Task: estimate the ML-r²SCAN result for hexagonal MgNi6Pd6 (P6/mmm).
Answer: imaginary part of the interband dielectric function at 5 eV 5.35

Q: What does ML-r²SCAN+rVV10 give for monoclinic HfSbSe4 (C2/m)?
A: The imaginary part of the interband dielectric function at 5 eV is 10.9.